A fitted model's guesses for real and hypothetical materials (not simulated directly):

compound, space group, system, functional, remark, result
InAsO4, "Cmcm, No. 63", "neutral vacant In site (Va_In), In-rich conditions", ML-DFT-r2SCAN, -, energy of formation 10.3 eV
PbIrSe3, Cmcm, -, ML-r2SCAN+rVV10, -, bulk modulus K 76 GPa
TiCu2, P6/mmm, (10-10) surface, ML-RPBE, -, RPBE ΔE_ads(*C) 1.4 eV
"cubic Li2Se (110)/fcc Cu (111), coincidence cell 3", -, -, ML-r2SCAN+rVV10, this method failed a lab check, work of interfacial separation 1.2 J/m²
Y3Cu2Zn4, "C2/m, No. 12", -, ML-DFT-r2SCAN, -, formation energy per atom -0.4 eV atom⁻¹
Al host with Be solute at T = 400 K, -, -, ML-DFT-r2SCAN, -, free energy of grain boundary segregation -0.4 eV
TlPrO2, R-3m, (10-14) surface, ML-DFT-r2SCAN, 4f levels left out, ionization energy 4.2 eV
cubic NaBr (100)/orthorhombic GeS (100) heterojunction, -, -, ML-r2SCAN+rVV10 with HSE06 band edges, -, VBO (NaBr − GeS) -1.8 eV
Sr4Ce7Np2TiO24, "Cmmm, No. 65", "neutral vacant Ce site (Va_Ce), Ce-rich conditions", ML-r2SCAN+U, -, energy of formation 10.1 eV
ZrW2 in contact with AlGaN2 (10-10), -, -, ML-r2SCAN with HSE06 band edges, this method failed a lab check, n-type Schottky barrier height 1.6 eV
amorphous Si27.3Zr6.6Al2.5O47.7N15.9, -, -, ML-r2SCAN with HSE06's shift, a learned potential made the glass; this method failed a lab check, estimated band gap energy by the Tauc method 4.3 eV
amorphous Si14.7P12.5Al4.8O67.9, -, -, ML-r2SCAN+rVV10, a learned potential made the glass, density 2.3 g/cm³
YPt3 in contact with Ge (110), -, -, ML-DFT-r2SCAN, -, areal energy density of the interface 0.0 J/m²
Na2BiSbO6, "P21/c, No. 14", Sb antisite on the Na site (Sb_Na), ML-r2SCAN with HSE06 band edges, further charges may be stable, acceptor ionization energy (0/-) 2.4 eV
amorphous Zr27.9Ca11.4O47.3N13.3, -, -, ML-r2SCAN with HSE06's shift, a learned potential made the glass; this method failed a lab check, estimated band gap energy by the Tauc method 3.6 eV
AgO2I in bilayer form, -, -, ML-r2SCAN+rVV10, this method failed a lab check, interlayer separation energy 0.45 J/m²